Estimated by a model fitted to DFT

{"formula": "diamond-cubic germanium", "sg": "No. 227", "case": "sulfur–silver complex (S(Ge)–Ag(Ge))", "xc": "ML-HSE", "remark": "shallow levels aren't counted", "(−1/0) acceptor level above the valence band [eV]": 0.59}
{"formula": "monoclinic ZrO2", "sg": "P21/c", "case": "Ba on Zr's site next to W on Zr's site", "xc": "ML-HSE", "remark": "shallow levels aren't counted", "(0/+2) transition level above the valence band [eV]": 1.11}
{"formula": "ZB indium monophosphide", "case": "lithium–vacancy complex (Li(i)–v(P))", "xc": "surrogate HSE", "remark": "shallow levels aren't counted", "(0/+2) transition level above the valence band [eV]": 0.79}
{"formula": "2H-tungsten(IV) sulfide", "sg": "No. 194", "case": "tantalum–aluminum complex (Ta(W)–Al(W))", "xc": "surrogate HSE", "remark": "shallow levels aren't counted", "(−3/−2) triple acceptor level above the valence band [eV]": 1.01}